Estimated by a model fitted to DFT

crystal & theory & remark & work of separation [J/m²] \\
\hline
Pd(100)/CaF$_2$(110) interface & ML-predicted r2SCAN+rVV10 & this method failed a lab check: work of separation & 0.6 \\
NaYS$_2$(0001)/BeO(10-10) interface & ML-predicted r2SCAN+rVV10 & - & 0.4 \\
Fd-3m YIr2(110) on Fm-3m PtIn2(110) & ML-predicted r2SCAN+rVV10 & - & 3 \\
ScNi$_2$(100)/MnF$_2$(100) interface & ML-predicted r2SCAN+rVV10 & this method failed a lab check: work of separation & 2.6 \\
fcc Co(110)/ZrTe$_3$(10-1) interface & ML-predicted r2SCAN+rVV10 & - & 1.9 \\
SmRh(100)/monoclinic HfZrO$_4$(001) [ferroelectric hafnia (100)] interface & ML-predicted r2SCAN+rVV10 & this method failed a lab check: work of separation & 2.5 \\
WS$_2$(0001)/InAs(110) interface & ML-predicted r2SCAN+rVV10 & - & 0.3 \\
P63/mcm Hf5Si3(0001) on Cmc21 Cs2S3(110) & ML-predicted r2SCAN+rVV10 & this method failed a lab check: work of separation & 1.6 \\
Pnnm PtGe2(010) on P4/nmm WO3(001) & ML-predicted r2SCAN+rVV10 & this method failed a lab check: work of separation & 0.6 \\
CoGa(110)/RbLuSe$_2$(11-20) interface & ML-predicted r2SCAN+rVV10 & this method failed a lab check: work of separation & 0.9 \\
SrCaGe(001)/Tm$_2$O$_2$S(0001) interface & ML-predicted r2SCAN+rVV10 & - & 1.1 \\
V$_3$B$_4$(001)/MgB$_2$(0001) interface & ML-predicted r2SCAN+rVV10 & - & 5.6 \\
Nb$_3$Pt(110)/BaCO$_3$(101) interface & ML-predicted r2SCAN+rVV10 & this method failed a lab check: work of separation & 1.1 \\
P41212 MgAs4(101) on I-42m Ag2ZnSnS4(001) & ML-predicted r2SCAN+rVV10 & - & 0.8 \\
AlSb(100)/Cs$_2$HgO$_2$(001) interface & ML-predicted r2SCAN+rVV10 & - & 0.9 \\
Im-3m Li(100) on P4/mmm CuAu(110) & ML-predicted r2SCAN+rVV10 & - & 2.4 \\